At the ML-r²SCAN level, Rh2Pt (space group I4/mmm, tetragonal) shows a −ε_1/ε_2 at 633 nm of 1.18. According to ML-r²SCAN, Ni5InGe (space group P4/mmm, tetragonal) has a −ε_1/ε_2 at 633 nm of 0.59. According to ML-r²SCAN, Zn15Si (space group P-6m2, hexagonal) has a −ε_1/ε_2 at 633 nm of 0.59. According to ML-r²SCAN, ScMo4Al (space group C2/m, monoclinic) has a −ε_1/ε_2 at 633 nm of 0.02.